Estimated by a model fitted to DFT

{"formula": "zinc-blende ZnTe", "case": "migration of the Pd interstitial, singly positive", "xc": "ML-predicted DFT-r2SCAN", "migration barrier [eV]": 0.26}
{"formula": "β-gallia", "case": "migration of the Hf interstitial, doubly positive", "xc": "ML-estimated DFT-HSE06", "migration barrier [eV]": 1.94}
{"formula": "SiC", "sg": "P63mc", "case": "Nb migration by the vacancy mechanism, 4H, on Si's site, paired with a vacancy of Si, charge -1", "xc": "ML-estimated DFT-r2SCAN", "migration barrier [eV]": 4.09}
{"formula": "zinc-blende boron nitride", "case": "migration of the Ru interstitial, singly positive", "xc": "estimated DFT-r2SCAN", "migration barrier [eV]": 1.59}
{"formula": "SrTiO3", "sg": "I4/mcm", "case": "P migration by the interstitial mechanism, tetragonal, charge -1", "xc": "ML-predicted DFT-HSE06", "migration barrier [eV]": 1.25}
{"formula": "Y3Al5O12", "sg": "Ia-3d", "case": "Br migration by the interstitial mechanism, garnet, charge +1", "xc": "ML-DFT-r2SCAN", "migration barrier [eV]": 1.09}
{"formula": "corundum aluminium oxide", "case": "migration of the C interstitial, net charge 0", "xc": "ML-predicted DFT-HSE06", "migration barrier [eV]": 2.68}
{"formula": "BAs", "sg": "F-43m", "case": "H migration by the interstitial mechanism, zinc-blende, charge +1", "xc": "surrogate DFT-r2SCAN", "migration barrier [eV]": 0.64}